Calculated results with some random noise added

{"compound": "α-quartz SiO2", "system": "Mg_Si-N_O pair", "method": "approximate HSE06", "remark": "Mg_Si–N_O can rearrange into a lower defect", "location of ε(+2/+1) above the valence band edge [eV]": 2.06}
{"compound": "beta-Ga2O3", "space_group": "C2/m", "system": "hafnium on the gallium site beside substitutional fluorine on the oxygen sublattice", "method": "approximate HSE06", "remark": "F_O–Hf_Ga(0) has rearranged away from the named sites; at or just beyond a band edge in HSE06", "+2/0 charge-state transition energy above the VBM [eV]": 4.25}
{"compound": "monoclinic HfO2", "system": "complex of a single Lu atom replacing Hf and one Li atom in an interstitial position at nearest-neighbour separation", "method": "approximate HSE06", "energy of the +1/0 transition above the valence band top [eV]": 0.29}
{"compound": "Hf0.5Zr0.5O2 in hafnia's polar orthorhombic form, with Hf and Zr in alternate (001) planes", "system": "empty Zr lattice site adjacent to a single Ta atom replacing Hf", "method": "approximate HSE06", "remark": "Ta_Hf–v_Zr can rearrange into a lower defect", "position of the -1/-3 level above the VBM [eV]": 1.9}
{"compound": "α-Al2O3", "system": "interstitial O", "method": "approximate HSE06", "thermodynamic +1/0 level above the valence band [eV]": 1.12}